# Surrogate-model predictions for known or invented materials (not simulated directly)

ML-r²SCAN with hybrid band edges predicts that an a-Ge0.7Sc0.3O1.13N0.48/1L-WS2 stack (remark: a learned potential made the glass; this method failed a lab check) has an electron tunneling barrier of 0.74 eV. ML-r²SCAN with hybrid band edges gives an a-Si0.9Ca0.1O1.9/Si3Ge stack (remark: a learned potential made the glass; this method failed a lab check) an electron tunneling barrier of 3.10 eV. ML-r²SCAN with hybrid band edges gives an a-Tm0.6Hf0.4O1.7/GaN stack (remark: a learned potential made the glass; this method failed a lab check; 4f levels left out) an electron tunneling barrier of 1.67 eV. ML-r²SCAN with hybrid band edges gives amorphous Al0.5Si0.5O1.07N0.46 on SiGe3 (remark: a learned potential made the glass; this method failed a lab check) an electron tunneling barrier of 2.77 eV. ML-r²SCAN with hybrid band edges gives an a-Si2Ta2O9/Si stack (remark: a learned potential made the glass; this method failed a lab check) an electron tunneling barrier of 1.03 eV. ML-r²SCAN with hybrid band edges predicts that amorphous Lu0.7Al0.3O0.91N0.39 on monolayer WSe2 (remark: a learned potential made the glass; this method failed a lab check) has an electron tunneling barrier of 2.06 eV. ML-r²SCAN with hybrid band edges gives an a-Ho0.5Sr0.5O1.07N0.12/SiGe stack (remark: a learned potential made the glass; this method failed a lab check; 4f levels left out) an electron tunneling barrier of 1.39 eV. ML-r²SCAN with hybrid band edges gives an a-InLaO3/GaSb stack (remark: a learned potential made the glass; this method failed a lab check) an electron tunneling barrier of 0.60 eV. ML-r²SCAN with hybrid band edges predicts that amorphous Nd0.5Zr0.5O1.5N0.17 on 4H-SiC (remark: a learned potential made the glass; this method failed a lab check; 4f levels left out) has an electron tunneling barrier of 0.13 eV. ML-r²SCAN with hybrid band edges gives an a-Hf0.9Lu0.1O1.95/SiGe3 stack (remark: a learned potential made the glass; this method failed a lab check) an electron tunneling barrier of 2.40 eV. ML-r²SCAN with hybrid band edges gives an a-TbO0.91N0.39/4H-SiC stack (remark: a learned potential made the glass; this method failed a lab check; 4f levels left out) an electron tunneling barrier of -0.46 eV. ML-r²SCAN with hybrid band edges predicts that an a-Sc0.6Ta0.4O1.16N0.5/4H-SiC stack (remark: a learned potential made the glass; this method failed a lab check) has an electron tunneling barrier of -0.17 eV.